Machine-learning estimates, not calculations

formula & symmetry & case & functional & remark & result \\
\hline
monoclinic ZrO2 & - & first-neighbour pair formed by Cu on the Zr sublattice and an interstitial F atom & estimated HSE06 & shallow levels aren't counted & 0/-1 thermodynamic level (from VBM) 1.05 eV \\
4H-SiC & P63mc & nearest-neighbour configuration of interstitial K and P occupying one Si site & ML-estimated HSE06 & shallow levels aren't counted & +2/0 charge-state transition energy above the VBM 2.77 eV \\
HfSiO4 & I41/amd & Y occupying one Hf site adjacent to W substituting for Si & surrogate HSE06 & shallow levels aren't counted & transition level above valence band (-2/-3) 6.73 eV \\
cubic diamond (C) & - & Sn substituting for C paired with interstitial N & ML-HSE06 & shallow levels aren't counted & ε(+1/0) above the valence band maximum 1.98 eV \\
monoclinic HfO2 & - & interstitial F next to interstitial N & ML-predicted HSE06 & shallow levels aren't counted & 0/-2 ionization level above the VBM 2.96 eV \\
α-quartz SiO2 & - & Be_Si-Fe_i pair & ML-predicted HSE06 & shallow levels aren't counted & +2/+1 level, VBM-referenced 0.19 eV \\
β-Ga2O3 & C2/m & 1NN complex of a vacancy left by a missing Ga atom with O at an interstitial site & estimated HSE06 & shallow levels aren't counted & 0/-1 charge-state transition energy above the VBM 1.78 eV \\
Hf0.5Zr0.5O2 in hafnia's polar orthorhombic form, with Hf and Zr in alternate (001) planes & - & complex of a copper interstitial and a fluorine interstitial & ML-predicted HSE06 & shallow levels aren't counted & (+2/+1) level measured from the valence band maximum 1.01 eV \\
A-type La2O3 & - & nearest-neighbor pair of interstitial Mn and Se on the O site & surrogate HSE06 & shallow levels aren't counted & ε(-1/-2) referenced to the valence band edge 5.3 eV \\
bulk hexagonal BN & - & nearest-neighbor pair of Re at a B site and substitutional Nb on the B sublattice & surrogate HSE06 & shallow levels aren't counted & E(+1/0) − E_VBM 3.06 eV \\
wurtzite AlN & - & As on N's site next to Zn on Al's site & ML-predicted HSE06 & shallow levels aren't counted & energy of the 0/-1 transition above the valence band top 2.29 eV \\
zinc-blende ZnSe & - & In at a site normally held by Zn and an interstitial Co atom on neighbouring sites & ML-predicted HSE06 & shallow levels aren't counted & ε(+1/0) referenced to the valence band edge 2.28 eV \\
Cu2O & Pn-3m & Al on Cu's site next to P on O's site & surrogate HSE06 & shallow levels aren't counted & +1/0 level, VBM-referenced 1.54 eV \\
α-quartz GeO2 & P3121 & C occupying one O site next to Nb substituting for Ge & estimated HSE06 & shallow levels aren't counted & transition level above valence band (0/-1) 3.99 eV \\
silicon & - & complex of a Co_i interstitial and a Na_i interstitial & surrogate HSE06 & shallow levels aren't counted & ε(+2/+1) referenced to the valence band edge 0.71 eV \\
beta-Si3N4 & P63/m & C on N's site next to Te on N's site & ML-HSE06 & shallow levels aren't counted & +1/0 level, VBM-referenced 1.69 eV \\
SiGe, ordered as zinc blende (the real alloy is random) & - & complex of N at a site normally held by Ge and substitutional Ag on the Ge site at nearest-neighbour separation & ML-predicted HSE06 & shallow levels aren't counted & +1/0 ionization level above the VBM 0.1 eV \\
zircon-type ZrSiO4 & - & pair made of C substituting for O and an interstitial vanadium atom & surrogate HSE06 & shallow levels aren't counted & (-/2-) CTL above the VBM 6.2 eV \\
wurtzite GaN & - & Br on N's site next to a vacancy of N & ML-predicted HSE06 & shallow levels aren't counted & ε(+2/+1) above the valence band maximum 2.21 eV \\
Si2N2O & Cmc21 & Ge_Si-Be_i pair & ML-HSE06 & shallow levels aren't counted & transition level for +2/0 relative to the VBM 3.04 eV \\
corundum (Al2O3) & - & Ta atom occupying an Al site beside As replacing an O atom & ML-HSE06 & shallow levels aren't counted & ε(-2/-3) referenced to the valence band edge 7.82 eV \\
wurtzite BeO & - & W_Be-V_O pair & ML-HSE06 & shallow levels aren't counted & position of the +3/+2 level above the VBM 1.84 eV \\
rhombohedral LaAlO3 & - & Ga occupying one Al site paired with a single Be interstitial at nearest-neighbour distance & surrogate HSE06 & shallow levels aren't counted & ε(+2/0) referenced to the valence band edge 4.64 eV \\
cubic Y2O3 & - & complex of a vacancy on the O site and an extra, interstitial Co atom & surrogate HSE06 & shallow levels aren't counted & E(+5/+4) − E_VBM 0.3 eV \\